formula & theory & remark & VBM of the first layer relative to the second layer [eV] \\
\hline
β-Ga2O3/β-Ga0.75Al1.25O3 heterojunction, strained to β-AlGaO3 (−201) & an ML model of a dielectric-dependent hybrid with spin–orbit coupling & this method failed a lab check & 0.3 \\
Sr0.5Pb0.5SnO3/SrHfO3 on BaZr0.75Sn0.25O3(001) & an ML model of a dielectric-dependent hybrid with spin–orbit coupling & this method failed a lab check & 0.8 \\